# Properties predicted by machine learning (not calculations)

We ran an ML model of a dielectric-dependent hybrid + spin-orbit coupling on BiAl0.75Sc0.25O3/CaSnO3 on CaTiO3(001) (remark: this method failed a lab check) and found that its CBO (CaSnO3 relative to BiAl0.75Sc0.25O3) is 0.59 eV.
When a β-Al0.25In0.25Ga1.5O3/β-AlInxGa1−xO3 (x = 0.25) heterostructure on a (001) β-Al1.25In0.25Ga0.5O3 substrate is calculated with an ML model of a dielectric-dependent hybrid + spin-orbit coupling (remark: this method failed a lab check), the CBO (β-AlIn0.25Ga0.75O3 relative to β-Al0.25In0.25Ga1.5O3) is 0.54 eV.
We ran an ML model of a dielectric-dependent hybrid + spin-orbit coupling on a CaZrO3/YScO3 heterostructure on a (001) SrTiO3 substrate (remark: this method failed a lab check) and found that its CBO (YScO3 relative to CaZrO3) is 1.10 eV.
We ran an ML model of a dielectric-dependent hybrid + spin-orbit coupling on a SrxPb1−xSnO3 (x = 0.5)/LaScO3 heterostructure on a (001) LaAl0.5Y0.5O3 substrate (remark: this method failed a lab check) and found that its CBO (LaScO3 relative to Sr0.5Pb0.5SnO3) is 2.43 eV.
When a PbSnO3/Ba0.5Ca0.5Zr0.25Hf0.75O3 heterostructure on a (001) NdScO3 substrate is calculated with an ML model of a dielectric-dependent hybrid + spin-orbit coupling (remark: this method failed a lab check), the CBO (Ba0.5Ca0.5Zr0.25Hf0.75O3 relative to PbSnO3) is 1.87 eV.
We ran an ML model of a dielectric-dependent hybrid + spin-orbit coupling on a PbSnxTi1−xO3 (x = 0.5)/SrxPb1−xZrO3 (x = 0.5) heterostructure on a (001) K0.5Na0.5Nb0.5Sb0.5O3 substrate (remark: this method failed a lab check) and found that its CBO (Sr0.5Pb0.5ZrO3 relative to PbSn0.5Ti0.5O3) is 1.12 eV.
When a KxNa1−xSbO3 (x = 0.5)/PbTiO3 heterostructure on a (001) PbSn0.75Ti0.25O3 substrate is calculated with an ML model of a dielectric-dependent hybrid + spin-orbit coupling (remark: this method failed a lab check), the CBO (PbTiO3 relative to K0.5Na0.5SbO3) is 1.93 eV.
When a β-AlxIn1−xGaO3 (x = 0.75)/β-Al1.25In0.5Ga0.25O3 heterostructure on a (001) β-Al0.5Ga1.5O3 substrate is calculated with an ML model of a dielectric-dependent hybrid + spin-orbit coupling (remark: this method failed a lab check), the CBO (β-Al1.25In0.5Ga0.25O3 relative to β-Al0.75In0.25GaO3) is -0.02 eV.
When a KNbO3/LaInO3 heterostructure on a (001) PbSnO3 substrate is calculated with an ML model of a dielectric-dependent hybrid + spin-orbit coupling (remark: this method failed a lab check), the CBO (LaInO3 relative to KNbO3) is 1.97 eV.
When a Ba0.5Ca0.5Hf0.25Sn0.75O3/SrxPb1−xSnO3 (x = 0.5) heterostructure on a (001) PbSnO3 substrate is calculated with an ML model of a dielectric-dependent hybrid + spin-orbit coupling (remark: this method failed a lab check), the CBO (Sr0.5Pb0.5SnO3 relative to Ba0.5Ca0.5Hf0.25Sn0.75O3) is -0.72 eV.
When AgTaO3/SrTiO3 on PbTiO3(001) is calculated with an ML model of a dielectric-dependent hybrid + spin-orbit coupling (remark: this method failed a lab check), the CBO (SrTiO3 relative to AgTaO3) is -0.16 eV.
We ran an ML model of a dielectric-dependent hybrid + spin-orbit coupling on a β-AlInxGa1−xO3 (x = 0.5)/β-AlxIn1−xGaO3 (x = 0.5) heterostructure on a (001) β-Ga2O3 substrate (remark: this method failed a lab check) and found that its CBO (β-Al0.5In0.5GaO3 relative to β-AlIn0.5Ga0.5O3) is -0.16 eV.
When a SrTiO3/BiAlxSc1−xO3 (x = 0.25) heterostructure on a (001) NaTa0.25Sb0.75O3 substrate is calculated with an ML model of a dielectric-dependent hybrid + spin-orbit coupling (remark: this method failed a lab check), the CBO (BiAl0.25Sc0.75O3 relative to SrTiO3) is 0.69 eV.
When a KSbO3/YGaxAl1−xO3 (x = 0.75) heterostructure on a (001) KNbO3 substrate is calculated with an ML model of a dielectric-dependent hybrid + spin-orbit coupling (remark: this method failed a lab check), the CBO (YGa0.75Al0.25O3 relative to KSbO3) is 3.95 eV.
When a Ca0.5Pb0.5Zr0.75Ti0.25O3/KTaO3 heterostructure on a (001) LaScO3 substrate is calculated with an ML model of a dielectric-dependent hybrid + spin-orbit coupling (remark: this method failed a lab check), the CBO (KTaO3 relative to Ca0.5Pb0.5Zr0.75Ti0.25O3) is -0.72 eV.
When a β-(InxGa1−x)2O3 (x = 0.25)/β-Al1.25In0.5Ga0.25O3 heterostructure on a (001) β-Ga2O3 substrate is calculated with an ML model of a dielectric-dependent hybrid + spin-orbit coupling (remark: this method failed a lab check), the CBO (β-Al1.25In0.5Ga0.25O3 relative to β-In0.5Ga1.5O3) is 0.77 eV.
When a PbTiO3/LaScO3 heterostructure on a (001) Na0.5Ag0.5NbO3 substrate is calculated with an ML model of a dielectric-dependent hybrid + spin-orbit coupling (remark: this method failed a lab check), the CBO (LaScO3 relative to PbTiO3) is 2.82 eV.
We ran an ML model of a dielectric-dependent hybrid + spin-orbit coupling on PbZr0.75Ti0.25O3/BiAlO3 on SrTiO3(001) (remark: this method failed a lab check) and found that its CBO (BiAlO3 relative to PbZr0.75Ti0.25O3) is -0.71 eV.
When a K0.5Ag0.5Ta0.5Nb0.5O3/KTaO3 heterostructure on a (001) CaZrO3 substrate is calculated with an ML model of a dielectric-dependent hybrid + spin-orbit coupling (remark: this method failed a lab check), the CBO (KTaO3 relative to K0.5Ag0.5Ta0.5Nb0.5O3) is 0.31 eV.
When a β-AlInxGa1−xO3 (x = 0.25)/β-Al0.75In0.5Ga0.75O3 heterostructure on a (001) β-Al1.25Ga0.75O3 substrate is calculated with an ML model of a dielectric-dependent hybrid + spin-orbit coupling (remark: this method failed a lab check), the CBO (β-Al0.75In0.5Ga0.75O3 relative to β-AlIn0.25Ga0.75O3) is -0.59 eV.
When a BaHfxTi1−xO3 (x = 0.75)/SrHfO3 heterostructure on a (001) Ba0.5Pb0.5TiO3 substrate is calculated with an ML model of a dielectric-dependent hybrid + spin-orbit coupling (remark: this method failed a lab check), the CBO (SrHfO3 relative to BaHf0.75Ti0.25O3) is 1.65 eV.
We ran an ML model of a dielectric-dependent hybrid + spin-orbit coupling on a SrxPb1−xSnO3 (x = 0.5)/Ba0.5Sr0.5Zr0.75Sn0.25O3 heterostructure on a (001) CaHfO3 substrate (remark: this method failed a lab check) and found that its CBO (Ba0.5Sr0.5Zr0.75Sn0.25O3 relative to Sr0.5Pb0.5SnO3) is 1.77 eV.
When a SrGeO3/SrTiO3 heterostructure on a (001) LaInO3 substrate is calculated with an ML model of a dielectric-dependent hybrid + spin-orbit coupling (remark: this method failed a lab check), the CBO (SrTiO3 relative to SrGeO3) is 1.31 eV.
When a KTaO3/AgTaxNb1−xO3 (x = 0.25) heterostructure on a (001) Ca0.5Pb0.5Zr0.5Ge0.5O3 substrate is calculated with an ML model of a dielectric-dependent hybrid + spin-orbit coupling (remark: this method failed a lab check), the CBO (AgTa0.25Nb0.75O3 relative to KTaO3) is -0.55 eV.
We ran an ML model of a dielectric-dependent hybrid + spin-orbit coupling on a β-Al0.5In0.25Ga1.25O3/β-(AlxGa1−x)2O3 (x = 0.625) heterostructure on a (001) β-Ga2O3 substrate (remark: this method failed a lab check) and found that its CBO (β-Al1.25Ga0.75O3 relative to β-Al0.5In0.25Ga1.25O3) is 0.90 eV.
When a β-Al0.25In0.5Ga1.25O3/β-AlGaO3 heterostructure on a (010) β-Al0.5In0.25Ga1.25O3 substrate is calculated with an ML model of a dielectric-dependent hybrid + spin-orbit coupling (remark: this method failed a lab check), the CBO (β-AlGaO3 relative to β-Al0.25In0.5Ga1.25O3) is 1.34 eV.
We ran an ML model of a dielectric-dependent hybrid + spin-orbit coupling on a PbSnO3/BaxSr1−xTiO3 (x = 0.5) heterostructure on a (001) SrSnO3 substrate (remark: this method failed a lab check) and found that its CBO (Ba0.5Sr0.5TiO3 relative to PbSnO3) is -0.12 eV.
We ran an ML model of a dielectric-dependent hybrid + spin-orbit coupling on a β-AlGaO3/β-AlInxGa1−xO3 (x = 0.25) heterostructure on a (010) β-Sc2O3 substrate (remark: this method failed a lab check) and found that its CBO (β-AlIn0.25Ga0.75O3 relative to β-AlGaO3) is -0.44 eV.
We ran an ML model of a dielectric-dependent hybrid + spin-orbit coupling on a SrZrO3/SrZrxGe1−xO3 (x = 0.75) heterostructure on a (001) PbHf0.75Sn0.25O3 substrate (remark: this method failed a lab check) and found that its CBO (SrZr0.75Ge0.25O3 relative to SrZrO3) is 0.10 eV.
We ran an ML model of a dielectric-dependent hybrid + spin-orbit coupling on a BaxPb1−xZrO3 (x = 0.5)/Ba0.5Sr0.5Hf0.75Sn0.25O3 heterostructure on a (001) BaTiO3 substrate (remark: this method failed a lab check) and found that its CBO (Ba0.5Sr0.5Hf0.75Sn0.25O3 relative to Ba0.5Pb0.5ZrO3) is 1.40 eV.
We ran an ML model of a dielectric-dependent hybrid + spin-orbit coupling on a β-Al0.75In0.5Ga0.75O3/β-AlGaO3 heterostructure on a (010) β-Al0.25In0.25Lu1.5O3 substrate (remark: this method failed a lab check) and found that its CBO (β-AlGaO3 relative to β-Al0.75In0.5Ga0.75O3) is 0.95 eV.
We ran an ML model of a dielectric-dependent hybrid + spin-orbit coupling on a β-AlInxGa1−xO3 (x = 0.5)/β-AlGaO3 heterostructure on a (010) β-Al0.5Ga1.5O3 substrate (remark: this method failed a lab check) and found that its CBO (β-AlGaO3 relative to β-AlIn0.5Ga0.5O3) is 1.16 eV.